Predictions of a model fitted to DFT for real and hypothetical materials (not calculations):

Calculations on Y2Fe4Ge6O21 [Fd-3m] with ML-DFT-r2SCAN yield a high-frequency dielectric constant ε∞ (r2SCAN) of 4.74.
With ML-DFT-HSE06, we obtain for Bi2VTiS6 [R3] an electronic contribution to the dielectric constant of 12.6.
Calculations on Sr4Hf2SnGeO12 [P4/mmm] with ML-DFT-HSE06 yield an electronic contribution to the dielectric constant of 3.81.
Calculations on BaSi2Te5 [Fd-3m] with ML-DFT-HSE06 yield an electronic contribution to the dielectric constant of 6.90.
With ML-DFT-r2SCAN, we obtain for Mg8CoN6 [Ibca] a high-frequency dielectric constant ε∞ (r2SCAN) of 5.72.
Calculations on Mg3VN4 [Pmn2_1] with ML-DFT-r2SCAN yield an electronic contribution to the dielectric constant of 6.06.
With ML-DFT-r2SCAN, we obtain for Ba(OH)2·H2O [R3] a high-frequency dielectric constant ε∞ (r2SCAN) of 2.60.
With ML-DFT-r2SCAN, we obtain for Na2Zr(IO3)6 [R-3] an electronic contribution to the dielectric constant of 3.89.
With ML-DFT-r2SCAN, we obtain for LuOF [P4/nmm] a high-frequency dielectric constant ε∞ (r2SCAN) of 3.33.
With ML-r2SCAN+U and HSE06, we obtain for Rb4Ni3F10 [Cmce] an electronic contribution to the dielectric constant of 2.19.
Calculations on Ag5InF8 [I-4] with ML-DFT-HSE06 yield an electronic contribution to the dielectric constant of 3.05.
With ML-DFT-HSE06, we obtain for Rb2SrAs2O7 [C2/c] an electronic contribution to the dielectric constant of 2.57.